## amorphous Cr34Fe26B40
ML-r2SCAN results
remark: a learned potential made the glass; the modulus is about 15% above a fully relaxed glass's
modulus of elasticity in tension: 232 GPa